Ag5Ga [P31m]
functional: ML-DFT-r2SCAN
transverse elastic wave velocity v_t: 1.54 km s⁻¹

Sr6CrSb2 [P-62m]
functional: ML-DFT-r2SCAN
Fermi-surface rms average of v_F: 2.29 ×10⁵ m/s

Fm-3m CsF(100) on Pm-3m LaAlO3(110)
functional: ML-r²SCAN+rVV10
shortest interatomic distance across the interface: 2.26 Å

MgZnCd2Ge4As8 [P1]
functional: ML-DFT-r2SCAN
maximum piezoelectric coupling k² for the thickness mode: 0.01 %